Values estimated by a neural network for materials that may not exist.

| crystal | symmetry | theory | specific surface energy [J/m2] |
|---|---|---|---|
| (110)-oriented AgMgVO4 surface | Fdd2 | ML-r²SCAN | 0.7 |